Estimated by a model fitted to DFT

Within ML-estimated HSE, a complex of the oxygen self-interstitial and a substitutional indium impurity at the zirconium site (O_i–In_Zr) in ordered Hf0.5Zr0.5O2 in Pc (an ordered alloy) is found to have an association energy (neutral pair from neutral constituents, positive if bound) of 0.63 eV. Within surrogate HSE, Al on O's site next to Sb on Al's site in alpha-Al2O3 in R-3c is found to have an association energy ((Al_O-Sb_Al) (q = +1) from Al_O (q = 0) + Sb_Al (q = +1), positive if bound) of 3.59 eV. Within ML-HSE, a complex of a substitutional sulfur impurity at the carbon site and a substitutional arsenic impurity at the silicon site (SC–AsSi) in 4H-silicon carbide is found to have an association energy ((As_Si-S_C) (q = +3) from As_Si (q = +1) + S_C (q = +2), positive if bound) of -1.49 eV. Within ML-estimated HSE, a complex of a gallium vacancy and a substitutional silicon impurity at the gallium site (VGa–SiGa) in hexagonal gallium nitride is found to have an association energy ((Si_Ga-V_Ga) (q = +1) from Si_Ga (q = +1) + V_Ga (q = 0), positive if bound) of 0.42 eV.